Estimated by a model fitted to DFT

surrogate r2SCAN+rVV10 predicts that body-centered tetragonal indium(001) on top of hexagonal tungsten carbide (10-10) has a work of separation of 1.85 J/m².